Surrogate-model predictions

* cubic CoSi<sub>2</sub> (110)/cubic Ba<sub>3</sub>SnO (100) interface: surrogate r2SCAN+rVV10 W<sub>sep</sub> 2 J/m²
* Ni (111) on PbO (001): surrogate r2SCAN+rVV10 (remark: this method failed a lab check: a work of adhesion's change between two substrates) W<sub>sep</sub> 1.13 J/m²
* MoSi2-type TaNi<sub>2</sub> (112)/hexagonal TaB<sub>2</sub> (10-11) interface: surrogate r2SCAN+rVV10 W<sub>sep</sub> 4.24 J/m²
* NiAl (110) on Al-terminated Ti<sub>3</sub>AlC<sub>2</sub> (0001): surrogate r2SCAN+rVV10 (remark: this method has passed no lab check, and failed one on pairs that react) W<sub>sep</sub> 2.85 J/m²
* P6/mmm HfB2(0001) on Fm-3m ThO2(110): surrogate r2SCAN+rVV10 (remark: this method failed a lab check: work of separation) W<sub>sep</sub> 1.43 J/m²
* C15 YRh<sub>2</sub> (110)/hcp Os (10-10) interface: surrogate r2SCAN+rVV10 W<sub>sep</sub> 4.6 J/m²
* orthorhombic Cu<sub>3</sub>Ge (100)/cubic PrB<sub>6</sub> (111) interface: surrogate r2SCAN+rVV10 W<sub>sep</sub> 1.71 J/m²
* I-42m copper zinc germanium sulfide (001) with an I-42m copper tungsten sulfide (001) overlayer: surrogate r2SCAN+rVV10 W<sub>sep</sub> 0.65 J/m²
* defect chalcopyrite ZnAl<sub>2</sub>Se<sub>4</sub> (001)/cubic NaCl (100) interface: surrogate r2SCAN+rVV10 W<sub>sep</sub> 0.5 J/m²
* orthorhombic Ca<sub>2</sub>SnO<sub>4</sub> (101)/cubic Rb<sub>2</sub>O (110) interface: surrogate r2SCAN+rVV10 W<sub>sep</sub> 1.17 J/m²
* I4/mcm W5Si3(100) on Pm-3m ZrRu(100): surrogate r2SCAN+rVV10 W<sub>sep</sub> 3.68 J/m²
* tetragonal Ta<sub>4</sub>N<sub>5</sub> (100)/hexagonal AuSn (10-11) interface: surrogate r2SCAN+rVV10 W<sub>sep</sub> 1.98 J/m²
* L21 Co<sub>2</sub>MnGe (100)/β-YSF (10-10) interface: surrogate r2SCAN+rVV10 (remark: this method failed a lab check: work of separation) W<sub>sep</sub> 1.18 J/m²
* tetragonal CoGa<sub>3</sub> (001)/orthorhombic LaRh (010) interface: surrogate r2SCAN+rVV10 W<sub>sep</sub> 2.24 J/m²
* CsCl-type YbIn (111)/zircon-type NbBO<sub>4</sub> (110) interface: surrogate r2SCAN+rVV10 (remark: this method failed a lab check: work of separation) W<sub>sep</sub> 1.67 J/m²
* tetragonal TaO<sub>2</sub> (101)/trigonal AlPO<sub>4</sub> (0001) interface: surrogate r2SCAN+rVV10 (remark: this method failed a lab check: work of separation) W<sub>sep</sub> 2.04 J/m²
* cubic Rb<sub>2</sub>S (110)/tetragonal Si<sub>3</sub>Ge (112) [diamond structure (110)] interface: surrogate r2SCAN+rVV10 W<sub>sep</sub> 0.97 J/m²
* Zr (0001) on SrF<sub>2</sub> (110): surrogate r2SCAN+rVV10 (remark: this method failed a lab check: a work of adhesion's change between two substrates) W<sub>sep</sub> 0.89 J/m²
* cubic LiI (100)/cubic SrO (100) interface: surrogate r2SCAN+rVV10 W<sub>sep</sub> 0.44 J/m²
* Ir (001) on V-terminated V<sub>3</sub>Si (111): surrogate r2SCAN+rVV10 (remark: this method has passed no lab check, and failed one on pairs that react) W<sub>sep</sub> 6.09 J/m²
* I41/amd YSi2(001) on Pnma SrRuO3(010): surrogate r2SCAN+rVV10 W<sub>sep</sub> 3.05 J/m²
* hexagonal ZrNi<sub>3</sub> (10-10)/orthorhombic Ca<sub>3</sub>VN<sub>3</sub> (001) interface: surrogate r2SCAN+rVV10 (remark: this method failed a lab check: work of separation) W<sub>sep</sub> 2.45 J/m²
* cubic PdCu<sub>3</sub> (100)/tetragonal TaP (001) interface: surrogate r2SCAN+rVV10 W<sub>sep</sub> 4.34 J/m²
* tetragonal Ta<sub>5</sub>Si<sub>3</sub> (110)/cubic K<sub>2</sub>O (110) interface: surrogate r2SCAN+rVV10 (remark: this method failed a lab check: work of separation) W<sub>sep</sub> 2.22 J/m²